Approximate values from a learned model for real and hypothetical materials

ML-r2SCAN meta-GGA gives Am3O [P6322] a shear modulus of 24.6 GPa.
ML-r²SCAN+U predicts that Sr2MnHfO6 [P4/mmm, No. 123] has a shear modulus of 119 GPa.